Predictions of a model fitted to DFT (not calculations):

| Formula | Symmetry | Case | Functional | Remark | Result |
|---|---|---|---|---|---|
| CeTi36Sn17As18 | P-6m2 | - | ML-GGA-PBEsol | - | volume 18 A^3/atom |
| TaN(10-10) (P-62m)/tetragonal La2O2Te(103), lattice match 4 | - | - | ML-r2SCAN+rVV10 with HSE06 band edges | this method failed a lab check | p-type SBH 1.5 eV |
| BaSnTeO6 | #149 | at 300 K | ML-r²SCAN | - | median speed of heat-carrying phonons 2.5 km s⁻¹ |
| Ni3Fe2Si | #187 | - | ML-GGA-PBEsol | - | Young's modulus 223 GPa |
| Sr2NiRhC | #123 | - | ML-r²SCAN | - | imaginary part of the interband dielectric function at 5 eV 3.4 |
| Zn12In2Cu4Ag15 | #38 | - | ML-r²SCAN | - | width of the photon-energy range with hyperbolic dispersion 0.00 eV |
| Cs2AgLuCl6 | Fm-3m | - | ML-r2SCAN+rVV10 shifted to the HSE06 gap | - | direct-transition absorption coefficient α(589 nm) 0 per μm |
| zinc zirconate | #167 | - | ML-r²SCAN | - | mh (∥ ab) 2.0 m_e |
| Rb2As2US6 | C2/m | - | ML-r²SCAN | - | spacing between the uppermost valence band and the next one of like spin 0.12 eV |
| Y2AlCrO6 | #14 | - | ML-r2SCAN+U | - | Curie–Weiss temperature 8 K |
| K4CdSnHg2Se14 | #2 | - | ML-r2SCAN+rVV10 shifted to the HSE06 gap | - | photon energy at which the direct absorption coefficient reaches 1 μm⁻¹ 2.2 eV |
| ZrTi3 | Pmm2 | - | ML-r²SCAN | - | imaginary part of the interband dielectric function at 1 eV 45 |
| Cr3In2Rh5Se15 | #162 | at 300 K | ML-r2SCAN+rVV10 | - | Γ_4ph as a percentage of Γ_total for heat-carrying phonons 4.7 |
| Ga0.25Al0.75As/Al0.875In0.125P (substrate: GaAs(001)) | - | - | ML-HSE06 + spin-orbit coupling | - | estimated bandgap of In0.125Al0.875P 2.0 eV |
| Sr3Tm2ThAg2TeS8 | #2 | - | ML-r2SCAN+rVV10 shifted to the HSE06 gap | - | birefringence (λ = 589 nm) 0.10 |
| K4Li6Ca5Ge5O20 | #2 | - | ML-r²SCAN | - | energy separation to the next conduction band 1.1 eV |
| FrMoFe6 | #15 | - | ML-r2SCAN+U+rVV10 | - | saturation magnetisation μ_0M_s 1.26 T |
| Be2HfO4 | #138 | - | ML-r²SCAN | - | vt 4.1 km s⁻¹ |
| Sc3MgN | #221 | - | ML-r²SCAN | - | average phonon frequency 254 cm-1 |
| ZnY2GeN4 | I-42m | - | ML-r2SCAN shifted to the HSE06 gap | - | birefringence (λ = 589 nm) 0.08 |
| SrNaCoF7 | #62 | - | ML-r2SCAN+U | - | net magnetic moment μ 0.00 μB per atom |
| Mo2Ru5SnHf2 | P4/mbm | - | ML-r²SCAN | - | imaginary part of the interband dielectric function at 0.5 eV 49 |
| YZr2Te2 | #127 | - | ML-r²SCAN | - | ε″(633 nm) 16 |
| Y3PtIn5 | #189 | - | ML-r²SCAN | - | D(EF) 0.26 per eV per atom |